Estimates for ideal, clean interfaces

barium bromide (001) on a gallium selenide (0001) (P6$_{3}$/mmc) substrate / surrogate r2SCAN+rVV10 / work of separation: 0.24 J/m²
LaGa$_{2}$(0001) on a hexagonal zinc sulfide (0001)A substrate / surrogate r2SCAN+rVV10 (remark: this method failed a lab check: work of separation) / work of separation: 1.7 J/m²
Nb$_{3}$B$_{4}$(101) on a PdCu$_{3}$(110) substrate / surrogate r2SCAN+rVV10 / work of separation: 4.2 J/m²
P4/mmm BaNb7O9(001) on Fm-3m Pt(111) / surrogate r2SCAN+rVV10 / work of separation: 2.31 J/m²